At the ML-DFT-r2SCAN level, Ag4 Be1 Cd1 O4 Se4 Si2 [Cm] shows a ΔEf of -1.23 eV/atom.
At the ML-r²SCAN+rVV10 level, NbS₂Br₂ (2L) (remark: this method failed a lab check) shows a work of adhesion of 0.224 J m-2.
According to ML-r²SCAN with HSE06 band edges, tungsten carbide on cadmium telluride (001) (remark: this method failed a lab check) has an electron barrier height of 0.38 eV.
According to ML-DFT-r2SCAN, Co1 F6 K2 Zn1 [P4/mmm] has a bulk modulus K of 82 GPa.
According to ML-DFT-r2SCAN, the (22-1) surface of Al2Si2Se7 [C2/c] (from the bulk band edges) has an ionization potential (IP) of 6.18 eV.
According to ML-DFT-HSE06, As4 In3 K6 Na3 Sb2 [Ibam] has a predicted bandgap of 1.24 eV.
At the ML-DFT-r2SCAN level, the a-SiO₂/a-HfO₂ interface with Ga–Li oxide interlayer (cation ratio 50:50, total cation dose 3.6×10¹⁴ cm⁻²) (remark: a learned potential made the glass; this method failed a lab check; the HfO2 is largely crystalline) shows a threshold voltage shift of -0.529 V.
According to ML-r²SCAN with HSE06's shift, amorphous tin zirconium zinc oxide (Sn₀.₆Zr₀.₂₇Zn₀.₁₃O₁.₈₇) (remark: a learned potential made the glass; this method failed a lab check) has a predicted optical gap E_opt from Tauc extrapolation of 3.16 eV.